Provenance: each value below was estimated by a machine-learned model emulating the named method, and none was calculated or measured. Some random noise has been added.

This section concerns an interstitial B atom where TiAl meets Si(001) (remark: an idealized interface), whose segregation energy (negative when the best interface site is more stable than a site inside the semiconductor) in ML-DFT (r2SCAN) is -3.6 eV.
With the ML-DFT (r2SCAN) functional, the segregation energy for Ba on SiGe(110) with Zr at an interstitial site at the interface (remark: an idealized interface) works out to -2.3 eV.
Based on ML-DFT (r2SCAN), the segregation energy per dopant atom for an interface between HfSi2 and SiGe(001) containing interstitial Mn (remark: an idealized interface) is estimated at -2.9 eV.
Modelling an interstitial Mo atom at the interface between W (bcc) and Si(111) (remark: an idealized interface) with ML-DFT (r2SCAN), one finds that the segregation energy (energy change on moving the dopant from inside the semiconductor to its most stable interface site) is -2.5 eV.
Here the bulk-to-interface segregation energy for CuZn on Si(111) with a substitutional Bi atom at the interface (remark: an idealized interface) is given by ML-DFT (r2SCAN) as about -1.5 eV.
In the ML-DFT (r2SCAN) description of the Ge-on-Si substitution where WNi4 meets Si(110) (remark: an idealized interface), the segregation energy (minimum dopant energy over interface sites minus its energy within the semiconductor) is about 0.1 eV.
The ML-DFT (r2SCAN) value of the solute segregation energy (energy with the dopant at its preferred interface site less that with it in the semiconductor) for Be occupying one Si site at the junction of Sc0.9Hf0.1O1.55 and Si(001) (remark: an idealized interface; a learned potential made the glass) is -1.2 eV.
The ML-DFT (r2SCAN) prediction for the interface segregation energy (lowest-energy interface site minus semiconductor bulk site) of substitutional Sb on the Si site at the Au/Si(110) interface (remark: an idealized interface) is about -1.0 eV.
The ML-DFT (r2SCAN) result for the bulk-to-interface segregation energy of one Ti atom in an interstitial position sitting between the NiP3 film and the Si(110) surface (remark: an idealized interface) is -1.95 eV.
Next is an interstitial Hf atom at the PdCu3/Si(111) interface (remark: an idealized interface), where ML-DFT (r2SCAN) puts the best-site segregation energy at -2.4 eV.
If ML-DFT (r2SCAN) is used for interstitial B sitting between the Al0.8Y0.2O1.5 film and the Ge(001) surface (remark: an idealized interface; a learned potential made the glass), the resulting energy of segregation (dopant at the optimal interface site minus dopant in the semiconductor) is -2.18 eV.
ML-DFT (r2SCAN) puts the bulk-to-interface segregation energy for one N atom in place of a host Ge atom at the buried interface of La2O3-covered Ge(001) (remark: an idealized interface; a learned potential made the glass) at -1.6 eV.
Property: segregation energy per dopant atom; system: an interface between Au2Ga and Si(001) containing substitutional B on the Si site (remark: an idealized interface); ML-DFT (r2SCAN) value: -0.75 eV.
Checked the ML-DFT (r2SCAN) dopant segregation energy for P occupying one Ge site in the interfacial region of Cr3Ge (A15)/Ge(111) (remark: an idealized interface) and got -2.17 eV.
In the ML-DFT (r2SCAN) description of an extra Ti atom between lattice sites at the ErAu/Si(111) interface (remark: an idealized interface), the segregation energy per dopant atom is -0.6 eV.
With ML-DFT (r2SCAN), the interface segregation energy (lowest-energy interface site minus semiconductor bulk site) for the Ni3B/Si(110) interface with the Ag interstitial (remark: an idealized interface) is about -3.01 eV.
If ML-DFT (r2SCAN) is used for one Zr atom in an interstitial position at the interface of Si(001) with an overlayer of NbGe2 (remark: an idealized interface), the resulting energy of segregation (dopant at the optimal interface site minus dopant in the semiconductor) is about -2.05 eV.
